Learned estimates of DFT results for materials that may not exist (not calculations)

At the ML-r²SCAN level, TiRh6Hg3As in P-6m2 shows a shear modulus of 51 GPa.
According to ML-r2SCAN+U, Ca3MnO4 in Cmmm has a shear modulus of 76 GPa.
According to ML-r2SCAN+D4, TiNbTe4 in P2_1/m has a shear modulus of 19.5 GPa.
According to ML-PBEsol, CeCo2Pd3 in P6/mmm has a shear modulus of 61 GPa.
According to ML-r²SCAN, PbP2O6 in C2/c has a shear modulus of 24.4 GPa.
According to ML-r²SCAN, MoSe in R-3m has a shear modulus of 16.1 GPa.
At the ML-r²SCAN level, LaY2Ga6 in P6/mmm shows a shear modulus of 62 GPa.
According to ML-r2SCAN+rVV10, LaTaON2 in Imma has a shear modulus of 126 GPa.
According to ML-r²SCAN, LaMn2Ga3As12Ru4 in P-1 has a shear modulus of 70 GPa.
According to ML-r²SCAN, K2MnP2 in Ibam has a shear modulus of 10.7 GPa.
According to ML-r2SCAN+rVV10, HgCd5Te6 in P31m has a shear modulus of 13.0 GPa.
According to ML-r²SCAN, K4Y5Cd2Si2AgS16 in P-1 has a shear modulus of 21.0 GPa.
At the ML-r²SCAN level, BaLa4Ir5 in P4/mmm shows a shear modulus of 25.8 GPa.
According to ML-r²SCAN, NaCoZrO4 in Imma has a shear modulus of 53 GPa.
At the ML-r2SCAN+rVV10 level, LiSiS2 in P2/c shows a shear modulus of 21.9 GPa.
At the ML-r²SCAN level, SrVTeO6 in P312 shows a shear modulus of 44.6 GPa.
At the ML-r²SCAN level, Gd3NbO7 in P-1 shows a shear modulus of 78 GPa.
At the ML-r²SCAN level, C20H24N2O6S2 in P-1 shows a shear modulus of 5.4 GPa.
At the ML-r²SCAN level, Ba2Zn3Ga2Sn4Pd4 in I-43m shows a shear modulus of 27.9 GPa.
According to ML-r²SCAN, Ta3Mn2Al10V3Cr5 in Pm has a shear modulus of 83 GPa.
According to ML-r²SCAN, Ba2Zr3Ti2 in P6_3/m has a shear modulus of 14.9 GPa.
At the ML-r²SCAN level, MnVCo18 in R-3 shows a shear modulus of 90 GPa.
At the ML-r²SCAN level, PrNi2B2C in I4/mmm shows a shear modulus of 76 GPa.
According to ML-r²SCAN, CdBiMoO6 in P4_2/mmc has a shear modulus of 49 GPa.
According to ML-r²SCAN, SrAgScSe3 in C2/m has a shear modulus of 26.7 GPa.
At the ML-r2SCAN+rVV10 level, Sr2Au17 in R-3m shows a shear modulus of 22.2 GPa.
At the ML-r²SCAN level, CaAl2HfO6 in Pmn2_1 shows a shear modulus of 129 GPa.
At the ML-r²SCAN level, NbMo2B4 in Immm shows a shear modulus of 211 GPa.
At the ML-r²SCAN level, Ta6W5SnSb in P4mm shows a shear modulus of 69 GPa.
At the ML-r2SCAN+rVV10 level, NbAlC2 in R-3m shows a shear modulus of 152 GPa.
According to ML-r²SCAN, Ca3Mg5S8 in R-3m has a shear modulus of 48.9 GPa.
At the ML-r2SCAN+U level, CeNi2F8 in C2/m shows a shear modulus of 30.9 GPa.